ML-r2SCAN+rVV10 with HSE06 band edges predicts that the TiSi2 (001) (Fddd)/Sr2PdO3 (001) contact (remark: this method failed a lab check) has an electron barrier of 0.46 eV.

ML-r2SCAN+rVV10 with HSE06 band edges gives Fm-3m Al(110) on I4/mmm Bi2O2Te(101), fit 4 (remark: this method failed a lab check) an electron barrier of -0.66 eV.

ML-r2SCAN+rVV10 with HSE06 band edges gives the HfB12 (110)/orthorhombic BaTiO3 (100) contact (remark: this method failed a lab check) an electron barrier of 0.31 eV.

ML-r2SCAN+rVV10 with HSE06 band edges predicts that the HfB12 (110)/Cr2O3 (01-12) contact (remark: this method failed a lab check) has an electron barrier of 1.54 eV.

ML-r2SCAN+rVV10 with HSE06 band edges predicts that the TiSi2 (001) (Fddd)/Li2ZnGeS4 (001) (I-42m) contact (remark: this method failed a lab check) has an electron barrier of 0.99 eV.

ML-r2SCAN+rVV10 with HSE06 band edges predicts that the TbAs (100)/Ba5Nb4O15 (0001) contact (remark: this method failed a lab check; 4f levels left out) has an electron barrier of 0.36 eV.

ML-r2SCAN+rVV10 with HSE06 band edges predicts that the NbC (100)/GaAs (110) contact (remark: this method failed a lab check) has an electron barrier of 0.84 eV.

ML-r2SCAN+rVV10 with HSE06 band edges predicts that P63/mmc Pr(0001) on P6/mmm Li3N(10-10) (remark: this method failed a lab check; 4f levels left out) has an electron barrier of 0.06 eV.

ML-r2SCAN+rVV10 with HSE06 band edges predicts that the NdPt2 (110)/GaP (100) contact (remark: this method failed a lab check; 4f levels left out) has an electron barrier of 1.32 eV.

ML-r2SCAN+rVV10 with HSE06 band edges gives Fm-3m TiN(100) on F-43m BeSe(100) (remark: this method failed a lab check) an electron barrier of 1.68 eV.

ML-r2SCAN+rVV10 with HSE06 band edges gives P63/mmc Cr2AlC(0001) on Pnma Ca3AsN(100) (remark: this method failed a lab check) an electron barrier of 1.31 eV.

ML-r2SCAN+rVV10 with HSE06 band edges gives Fm-3m LaMg3(111) on P-4m2 InGaAs2(100) [zincblende (110)] (remark: this method failed a lab check) an electron barrier of 0.01 eV.

ML-r2SCAN+rVV10 with HSE06 band edges gives the Nb2C (100)/NaCl (100) contact (remark: this method failed a lab check) an electron barrier of 1.23 eV.

ML-r2SCAN+rVV10 with HSE06 band edges predicts that Fm-3m Co2MnSi(110) on R-3m Ba3V2O8(01-15) (remark: this method failed a lab check) has an electron barrier of 1.16 eV.

ML-r2SCAN+rVV10 with HSE06 band edges predicts that the NbO (110)/ZnGeAs2 (100) contact (remark: this method failed a lab check) has an electron barrier of 0.69 eV.

ML-r2SCAN+rVV10 with HSE06 band edges predicts that the DyH2 (111)/PbZrO3 (001) contact (remark: this method failed a lab check; 4f levels left out) has an electron barrier of -0.02 eV.